| Crystal | Symmetry | Case | Functional | Remark | Result |
|---|---|---|---|---|---|
| SrHfO3/Ba0.5Sr0.5TiO3 (substrate: PbTiO3(001)) | - | - | an ML model of a dielectric-dependent hybrid + spin-orbit coupling | this method failed a lab check | electron barrier from the first layer into the second -2.32 eV |
| Fe4Ir5Zn (101) surface | P4/mmm | - | ML-r2SCAN | - | surface energy 2.59 J/m² |
| Te–Hf–O glass (27.7 at.% Te, 5.7 at.% Hf and 66.7 at.% O) | - | - | ML-r²SCAN+rVV10 | a learned potential made the glass | density 5.99 g/cm³ |
| As4BeSi2Zn | I-4 | N_Si | an ML model of the study of a defect (r²SCAN, against HSE06's band edges) | further charges may be stable | defect's formation energy in mid-gap, under the growth that favours it 3.81 eV |